Properties predicted by machine learning for real and hypothetical materials (not simulated directly):

Calculations on monoclinic Ag<sub>6</sub>Au<sub>2</sub>Ca<sub>6</sub>Hf in Pm with ML-r2SCAN yield a v<sub>F</sub>,rms of 3.91 ×10⁵ m/s.
With ML-r2SCAN, we obtain for MgTa2AlCoNi5 in F-43m a colour parameter L* of 74.6.
With ML-r2SCAN, we obtain for NaBe3NbO6 in R-3c a rate of change of the band gap with pressure of 11 meV/GPa.
With ML-HSE06, we obtain for NaCuO2 in P3121 a maximum on-site magnetic moment of 0.71 μ_B.
Calculations on orthorhombic Co<sub>14</sub>Cu<sub>2</sub>Ir<sub>8</sub>Sn<sub>21</sub>Zn<sub>5</sub> in Cmmm with ML-PBEsol yield an energetic preference for ferromagnetism over the lowest-lying alternative ordering of -2 meV per magnetic atom.
Calculations on the (100) surface of BH4AsTe2 in P21/c with ML-r²SCAN+rVV10 yield a predicted E<sub>gap</sub> at the surface of 1.46 eV.
With ML-r2SCAN, we obtain for orthorhombic CrCuSe<sub>4</sub>Zr in Imma a θ<sub>D</sub> of 279 K.
Calculations on triclinic Br<sub>4</sub>Cs<sub>2</sub>F<sub>2</sub>U in P-1 with ML-r²SCAN+U shifted to the HSE06 gap yield a long-wavelength limit of the optical refractive index n<sub>∞</sub> of 1.66.